Estimates, from a fitted model

# ML-estimated Debye temperature Θ_D [kelvin]; ML-estimated volume per atom [Å³/atom]; ML-estimated bulk modulus [GPa]
Bi0.4Sb1.6PbS4 is 190 24.6 33.0
Pb1.68Bi0.32Pd is 150 23.5 75
GaNi3N is 350 10.62 186
NB12 is 1300 7.29 206
LuTi3Si2Os3Au3 is 290 15.75 206
Ti2FeCo is 430 13.28 160
BaMgS2 is 300 25.4 51
CeTePdO [#129] is 210 20.1 81